Machine-learning estimates, not calculations

Formula, Space group, System, Theory, Remark, Result
cubic diindium trioxide, -, Hf on the In site next to vanadium at an interstitial site, estimated HSE06 hybrid DFT, shallow levels aren't counted, charge-state transition level (+3/+2) referenced to the VBM 1.98 eV
HfZrO4, Pc, "complex of a vacant Hf site and La occupying one Hf site at nearest-neighbour separation, an ordered alloy", surrogate HSE06, shallow levels aren't counted, ε(+1/0) above the valence band maximum 0.79 eV
α-quartz SiO2, -, one Se atom in place of a host O atom next to a single N interstitial, estimated HSE06, shallow levels aren't counted, energy of the 0/-1 transition above the valence band top 4.25 eV
rock-salt MgO, -, Be_Mg-Ge_Mg complex, surrogate HSE06, shallow levels aren't counted, 0/-2 ionization level above the VBM 5.94 eV
"hafnon, HfSiO4", -, Ti replacing a Si atom beside Be substituting for Si, ML-predicted HSE06, shallow levels aren't counted, location of ε(+2/+1) above the valence band edge 0.05 eV
"zircon, ZrSiO4", -, substitutional Ca on the Si site next to F substituting for O, estimated HSE06, shallow levels aren't counted, +1/-1 level relative to the VBM 1.5 eV
wurtzite AlN, -, Ge on Al's site next to interstitial O, surrogate HSE06, shallow levels aren't counted, transition level above valence band (+1/-1) 2.54 eV
Ge-I, -, Cl_Ge-Zr_Ge complex, surrogate HSE06, shallow levels aren't counted, ε(0/-1) − E_V 0.68 eV
monoclinic HfO2, -, Re on Hf's site next to interstitial K, surrogate HSE06, shallow levels aren't counted, location of ε(+1/0) above the valence band edge 4.5 eV
cubic BN, -, single Ga atom replacing B directly beside the Nb-on-B substitution, ML-estimated HSE06, shallow levels aren't counted, ε(+1/0) above the valence band maximum 3.66 eV
cubic diamond (C), -, complex formed by interstitial vanadium and a substitutional Ge dopant, ML-HSE, shallow levels aren't counted, (+1/+2) level relative to the valence band maximum 1.71 eV
wurtzite GaN, -, interstitial H next to interstitial Li, ML-estimated HSE06, shallow levels aren't counted, +2/0 charge-state transition energy above the VBM 2.21 eV
theta-Al2O3, -, Ta-on-Al substitution and interstitial Cu on neighbouring sites, ML-HSE06, shallow levels aren't counted, ε(0/-1) − E_V 5.62 eV
bulk 2H-WS2, -, complex of F in place of one S atom and P substituting for W, surrogate HSE06, shallow levels aren't counted, transition level for 0/-1 relative to the VBM 1.34 eV
diamond cubic Si, -, nearest-neighbour configuration of the Na interstitial and the Cl interstitial, surrogate HSE06, shallow levels aren't counted, ε(+2/+1) above the valence band maximum 0.7 eV
monoclinic ZrO2, -, one O atom in an interstitial position and an extra Ni atom between lattice sites side by side, ML-estimated HSE06, shallow levels aren't counted, ε(-1/-2) referenced to the valence band edge 3.6 eV
β-Si3N4, -, Se at a N site beside Mg in place of one Si atom, surrogate HSE06, shallow levels aren't counted, E(+1/0) − E_VBM 0.69 eV
4H-SiC, -, complex of iodine substituting for carbon and nitrogen in place of one silicon atom, ML-predicted HSE06, shallow levels aren't counted, transition level for 0/-1 relative to the VBM 3.05 eV
β-Ga2O3, -, Fe atom occupying a Ga site next to Se substituting for O, ML-estimated HSE06, shallow levels aren't counted, location of ε(+5/+4) above the valence band edge 0.65 eV
"crystalline InGaZnO4, with Ga and Zn ordered in rows", -, Ta occupying one Zn site and Mg occupying one Ga site side by side, ML-HSE06, shallow levels aren't counted, transition level above valence band (+2/+1) 2.7 eV
rutile TiO2, -, interstitial F next to interstitial K, estimated HSE06, shallow levels aren't counted, +1/0 ionization level above the VBM 0.64 eV
rhombohedral LaAlO3, R-3c, first-neighbour pair formed by the Fe-on-La substitution and the Ge_Al substitutional defect, ML-predicted HSE06, shallow levels aren't counted, +2/+1 charge-state transition energy above the VBM 0.48 eV
rutile SnO2, P42/mnm, nitrogen replacing an oxygen atom beside substitutional carbon on the oxygen sublattice, estimated HSE06, shallow levels aren't counted, +3/+1 level relative to the VBM 2.19 eV
hexagonal La2O3, P-3m1, first-neighbour pair formed by H at an interstitial site and substitutional Re on the La site, ML-HSE06, shallow levels aren't counted, -2/-3 charge-state transition energy above the VBM 4.76 eV